Neural-network predictions for possibly hypothetical materials (not simulated directly).

[ML-HSE06] Se0.49Sb0.21Ge0.2S0.1 glass (remark: a learned potential made the glass): estimated bandgap without tail states = 2.09 eV
[ML-HSE06] amorphous Si57Y22La21 oxide (remark: a learned potential made the glass): estimated energy gap including band tails = 5.79 eV
[ML-HSE06] Se0.39S0.31As0.3 glass (remark: a learned potential made the glass): estimated bandgap without tail states = 2.38 eV
[ML-HSE06] Al0.6La0.19Si0.16Ti0.05Ox glass (remark: a learned potential made the glass): estimated energy gap including band tails = 4.95 eV
[ML-r2SCAN] silicon aluminum oxynitride glass (Si0.73Al0.27O1.052N0.542) (remark: a learned potential made the glass): estimated energy gap including band tails = 3.75 eV
[ML-r2SCAN] lanthanum silicon titanium oxynitride glass (La0.66Si0.31Ti0.03O1.501N0.113) (remark: a learned potential made the glass): estimated energy gap including band tails = 3.58 eV
[ML-r2SCAN] amorphous Sb64La26Ti10 oxynitride with 34% N (remark: a learned potential made the glass): estimated energy gap including band tails = 2.18 eV
[ML-HSE06] Se0.42Sb0.41Ga0.09As0.08 glass (remark: a learned potential made the glass): estimated bandgap without tail states = 1.62 eV
[ML-r2SCAN] amorphous Y53Sb42Ti5 oxynitride with 21% N (remark: a learned potential made the glass): estimated energy gap including band tails = 2.59 eV
[ML-HSE06] amorphous Si34La33Sc33 oxynitride with 34% N (remark: a learned potential made the glass): estimated energy gap including band tails = 3.91 eV
[ML-r2SCAN] silicon lanthanum oxynitride glass (Si0.9La0.1O1.418N0.355) (remark: a learned potential made the glass): estimated energy gap including band tails = 3.54 eV
[ML-r2SCAN] amorphous Y49Al42As9 oxide (remark: a learned potential made the glass): estimated energy gap including band tails = 4.01 eV
[ML-r²SCAN+D3] Te0.4Se0.33Ge0.27 glass (remark: a learned potential made the glass): estimated bandgap without tail states = 1.17 eV
[ML-r2SCAN] silicon aluminum oxynitride glass (Si0.57Al0.43O1.211N0.383) (remark: a learned potential made the glass): estimated energy gap including band tails = 3.70 eV
[ML-r2SCAN] Al0.5Si0.27Ta0.13Y0.1Ox glass (remark: a learned potential made the glass): estimated energy gap including band tails = 4.09 eV
[ML-r²SCAN+D3] amorphous Ge34Ga15Se51 (remark: a learned potential made the glass): estimated bandgap without tail states = 1.60 eV